Formula & Space group & Functional & Absorption of a small sphere in water (400 to 700 nm) [μm²/μm³] \\
\hline
ScNiZn$_5$ & P4/mmm, No. 123 & ML-DFT (r2SCAN) & 18.5 \\